Surrogate-model predictions

{"formula": "SnO", "case": "Co interstitial, q = +1, tetragonal", "xc": "ML-estimated r2SCAN", "kinetic barrier to long-range diffusion [eV]": 0.74}
{"formula": "diamond-cubic Ge", "case": "complex of phosphorus in place of one germanium atom and a chlorine atom at an interstitial site", "xc": "ML-HSE06", "remark": "shallow levels aren't counted", "transition level above valence band (+2/+1) [eV]": 0.27}
{"formula": "HfSiO4", "sg": "I41/amd", "case": "C on Si's site next to a vacancy of Si", "xc": "ML-estimated HSE06", "complex binding energy with E_F at the valence band's top [eV]": 0.38}
{"formula": "wurtzite AlN", "case": "nearest-neighbor pair of a nitrogen atom at an interstitial site and carbon in place of one nitrogen atom", "xc": "estimated HSE06", "charge-conserving binding energy for C_N(-1) + N_i(+1) → C_N–N_i(0) [eV]": 2.21}
{"formula": "HfZrO4", "sg": "Pc", "case": "B on Hf's site next to Si on Hf's site, an ordered alloy", "xc": "ML-HSE06", "remark": "shallow levels aren't counted", "+2/+1 charge-state transition energy above the VBM [eV]": 0.7}
{"formula": "Y2O3", "sg": "Ia-3", "case": "interstitial As [+5], bixbyite", "xc": "ML-predicted r2SCAN", "migration barrier [eV]": 2.17}
{"formula": "TaC", "sg": "Fm-3m", "case": "vacancy-assisted Au on Ta sites (with V_Ta), rock-salt", "xc": "ML-predicted r2SCAN", "migration enthalpy [eV]": 4.52}
{"formula": "β-Ga2O3", "case": "Sb on Ga's site next to interstitial Li", "xc": "ML-HSE06", "binding energy for all-neutral constituents [eV]": 0.17}
{"formula": "alpha-Al2O3", "sg": "R-3c", "case": "nearest-neighbour pair of an empty Al lattice site and Nb substituting for Al", "xc": "ML-HSE06", "Fermi-level-dependent binding energy at the conduction band's bottom [eV]": -0.86}
{"formula": "ZnS", "sg": "F-43m", "case": "Si migration by the vacancy mechanism, zinc-blende, on Zn's site, paired with a vacancy of Zn, charge 0", "xc": "ML-estimated r2SCAN", "migration energy [eV]": 2.1}
{"formula": "garnet Y3Al5O12", "case": "Hf in interstitial configuration with charge +4", "xc": "estimated r2SCAN", "migration barrier [eV]": 1.62}
{"formula": "3C-SiC", "case": "Ru on C moving with a neighbouring V_C carrying total charge 0", "xc": "ML-HSE06", "migration barrier [eV]": 5.22}